Calculated results with some random noise added

{"compound": "4H-SiC", "system": "Be at a site normally held by Si and the S-on-C substitution side by side", "method": "approximate HSE06", "binding energy (positive if they attract) (between neutral defects) [eV]": 7.27}
{"compound": "tetragonal GeO2", "system": "N on O's site next to Si on Ge's site", "method": "approximate HSE06", "remark": "N_O–Si_Ge(+5) may not be converged; N_O(+5) can rearrange into a lower defect; N_O(+5) may not be converged; the host may rearrange around N_O(+5)", "binding energy with the Fermi level at the valence band's top [eV]": 1.22}
{"compound": "tungstenite (WS2)", "space_group": "P63/mmc", "system": "carbon atom occupying a sulfur site next to a hydrogen interstitial", "method": "approximate HSE06", "pair binding energy for a Fermi level at the valence band's top [eV]": 2.23}
{"compound": "cubic BAs", "system": "complex of the As-on-B substitution and the C-on-As substitution at nearest-neighbour separation", "method": "approximate HSE06", "remark": "As_B–C_As(0) can rearrange into a lower defect; As_B–C_As can rearrange into a lower defect", "pair binding energy (As_B(+1) + C_As(-1) → As_B–C_As(0)) [eV]": 1.51}
{"compound": "monoclinic ZrO2", "system": "Mg on Zr's site next to Ti on Zr's site", "method": "approximate HSE06", "binding energy (attraction positive) for Mg_Zr(-2) + Ti_Zr(0) → Mg_Zr–Ti_Zr(-2) [eV]": 0.23}
{"compound": "wurtzite AlN", "system": "Y on Al's site next to Y on Al's site", "method": "approximate HSE06", "binding energy (positive if they attract) (Fermi level at the valence band's top) [eV]": 0.01}
{"compound": "beta-Ga2O3", "space_group": "C2/m", "system": "C_O substitution paired with a Mg_Ga substitution", "method": "approximate HSE06", "binding energy (positive if they attract) (C_O(0) + Mg_Ga(-1) → C_O–Mg_Ga(-1)) [eV]": -0.93}
{"compound": "CaF2", "space_group": "Fm-3m", "system": "first-neighbour pair formed by the Ca vacancy and O on the F sublattice", "method": "approximate HSE06", "remark": "O_F–v_Ca(-3) may not be converged; O_F–v_Ca can rearrange into a lower defect", "binding energy when E_F lies at the conduction band's bottom [eV]": -1.86}
{"compound": "Hf0.5Zr0.5O2 in hafnia's polar orthorhombic form, with Hf and Zr in alternate (001) planes", "system": "complex of fluorine on the oxygen site and an extra, interstitial oxygen atom", "method": "approximate HSE06", "remark": "the host may rearrange around F_O–O_i(0)", "binding energy with pair and constituents neutral [eV]": 3.14}
{"compound": "zincite (ZnO)", "system": "complex of S occupying one O site and the Si_Zn substitutional defect at nearest-neighbour separation", "method": "approximate HSE06", "stabilization energy of the pair in S_O(0) + Si_Zn(+2) → S_O–Si_Zn(+2) [eV]": -0.77}
{"compound": "wurtzite GaN", "space_group": "P63mc", "system": "complex of Mn occupying one Ga site and an empty Ga lattice site at nearest-neighbour separation", "method": "approximate HSE06", "binding energy (positive if they attract) (Fermi level at mid-gap) [eV]": 0.89}
{"compound": "α-Al2O3", "system": "La at an Al site beside C replacing an Al atom", "method": "approximate HSE06", "remark": "C_Al–La_Al(-5) can rearrange into a lower defect; C_Al–La_Al(-5) has rearranged away from the named sites; the host may rearrange around C_Al–La_Al(-5); C_Al–La_Al(-5) may not be converged; the host may rearrange around C_Al(-3)", "pair binding energy for a Fermi level at the conduction band's bottom [eV]": 3.92}
{"compound": "SiGe, ordered as zinc blende (the real alloy is random)", "system": "substitutional P on the Si sublattice beside P on the Si site", "method": "approximate HSE06", "remark": "P_Si–P_Si(+2) can rearrange into a lower defect; P_Si–P_Si can rearrange into a lower defect; P_Si(+1) can rearrange into a lower defect", "pair binding energy at total charge +2 [eV]": -0.3}
{"compound": "hexagonal La2O3", "space_group": "P-3m1", "system": "complex of Si substituting for La and the O monovacancy at nearest-neighbour separation", "method": "approximate HSE06", "energy lowering upon pairing, Si_La(+1) + v_O(+2) → Si_La–v_O(+3) [eV]": -0.23}
{"compound": "diamond", "system": "vacant C site adjacent to the V_C defect", "method": "approximate HSE06", "binding energy (positive if they attract) (v_C(0) + v_C(0) → v_C–v_C(0)) [eV]": 3.77}
{"compound": "zinc-blende GaAs", "space_group": "F-43m", "system": "complex of As in place of one Ga atom and Sn replacing a Ga atom", "method": "approximate HSE06", "binding energy of the neutral pair [eV]": 0.25}